Surrogate-model predictions

With ML-estimated HSE06, we obtain for a vacancy of O next to interstitial Cr in monoclinic HfO2 (remark: shallow levels aren't counted) a E(+3/+2) − E_VBM of 2.84 eV.